# Machine-learning estimates for materials that may not exist

RbBiGeS4 [P21/c, monoclinic]; ML-r2SCAN+rVV10; bulk modulus 24.5 GPa
Sc2Nb2C3 [R-3m, rhombohedral]; ML-r2SCAN; bulk modulus 168 GPa
MgCa2Sb2 [P-3m1, trigonal]; ML-r2SCAN; bulk modulus 38.0 GPa
Na8In4O11 [P1]; ML-r2SCAN; bulk modulus 80 GPa